Estimated by a model fitted to DFT

With ML-estimated HSE06, we obtain for Be on Zn's site next to interstitial Li in wurtzite ZnO [P63mc] a stabilization energy of the pair in Be_Zn(0) + Li_i(+1) → Be_Zn–Li_i(+1) of 0.21 eV.
With ML-HSE06, we obtain for a vacancy on the B sublattice immediately neighbouring O at an interstitial site in cubic BAs (remark: shallow levels aren't counted) an energy of the 0/-1 transition above the valence band top of 0.66 eV.
With estimated HSE06, we obtain for N migration by the interstitial mechanism in Ga2O3 [C2/m] (β-phase, charge -1) a hopping barrier for long-range diffusion of 1.47 eV.
With surrogate HSE06, we obtain for the Cd_Ga-Cu_i complex in zinc-blende GaAs a binding energy (positive if they attract) (Fermi level at the valence band's top) of 0.48 eV.
Calculations on interstitial Au [+1] in CdTe [F-43m] (zinc-blende) with estimated r2SCAN yield a kinetic barrier to long-range diffusion of 0.48 eV.
Calculations on Ti in place of one Si atom paired with a Cr interstitial in 4H-SiC [P63mc] with estimated HSE06 yield a binding energy in the neutral charge state of 1.13 eV.
Calculations on Sb on Si's site next to Sc on Si's site in β-Si3N4 with estimated HSE06 yield an energy lowering upon pairing, Sb_Si(+1) + Sc_Si(-1) → Sb_Si–Sc_Si(0) of 0.59 eV.
With ML-estimated HSE06, we obtain for B on the Al site paired with Mo substituting for Al in 2H-AlN a pair binding energy (B_Al(0) + Mo_Al(-1) → B_Al–Mo_Al(-1)) of 0.44 eV.
With ML-predicted HSE06, we obtain for Ge replacing a Zn atom next to a Re_In substitution in InGaZnO4 [P2/m] (an ordered alloy) a complex binding energy for total charge +2 of 0.02 eV.
With ML-HSE06, we obtain for the Na_Si substitutional defect next to C occupying one O site in sinoite (Si2N2O) (remark: shallow levels aren't counted) a transition level for +2/+1 relative to the VBM of 1.26 eV.
With ML-estimated HSE06, we obtain for the 0 state of interstitial S atoms in CaF2 [Fm-3m] (fluorite-type) a migration barrier of 0.72 eV.
Calculations on a complex of nitrogen in place of one sulfur atom and titanium in place of one zinc atom in zinc-blende ZnS [F-43m] with estimated HSE06 yield a binding energy with the Fermi level at the valence band's top of 1.26 eV.
Calculations on a complex of chlorine replacing an oxygen atom and sulfur on the oxygen site in quartz-type GeO2 with ML-estimated HSE06 (remark: shallow levels aren't counted) yield a transition level above valence band (+2/+1) of 1.06 eV.
With surrogate HSE06, we obtain for a Be atom at an interstitial site next to an extra, interstitial H atom in zinc-blende InP [F-43m] a pair binding energy at total charge +1 of 1.8 eV.
With ML-estimated r2SCAN, we obtain for Cr on the Pt site paired with a Pt vacancy in fcc Pt a migration barrier of 1.27 eV.
With surrogate HSE06, we obtain for an arsenic atom occupying a tungsten site paired with phosphorus in place of one selenium atom in 2H-WSe2 (remark: shallow levels aren't counted) an energy of the 0/-1 transition below the conduction band bottom of 0.69 eV.
Calculations on the 1NN complex of substitutional Ta on the Hf site with the Be_Hf substitutional defect in monoclinic HfO2 with ML-estimated HSE06 yield a stabilization energy of the pair in Be_Hf(-2) + Ta_Hf(+1) → Be_Hf–Ta_Hf(-1) of 0.74 eV.
With ML-estimated HSE06, we obtain for the Ca_Y-V_Y pair in charge state -4 in YOF (rhombohedral) a migration barrier of 2.86 eV.
With ML-HSE06, we obtain for S on O's site next to Te on O's site in bixbyite In2O3 (remark: shallow levels aren't counted) a location of ε(+2/0) above the valence band edge of 1.75 eV.
Calculations on carbon on the titanium site next to a V_Ti vacancy in rutile TiO2 with ML-estimated HSE06 yield an energy lowering upon pairing, C_Ti(+1) + v_Ti(0) → C_Ti–v_Ti(+1) of 0.74 eV.
Calculations on diffusing Co interstitials in charge state +1 in ZnTe (zinc-blende) with ML-predicted r2SCAN yield a rate-limiting migration barrier of 0.48 eV.
Calculations on Mn_i(+3) in HfSiO4 (zircon-type) with ML-estimated HSE06 yield a migration energy of 0.66 eV.
With ML-estimated HSE06, we obtain for carbon on the oxygen site next to magnesium substituting for scandium in bixbyite Sc2O3 (remark: shallow levels aren't counted) a location of ε(+3/+1) above the valence band edge of 3.17 eV.
With ML-estimated HSE06 hybrid DFT, we obtain for the complex formed by an Y-for-Ga substitution and a vanadium interstitial defect in gallium nitride a pair binding energy for Y<sub>Ga</sub><sup>0</sup> + vanadium<sub>i</sub><sup>0</sup> ⇌ (Y<sub>Ga</sub>-vanadium<sub>i</sub>)<sup>0</sup> (> 0 is attractive) of 0.39 eV.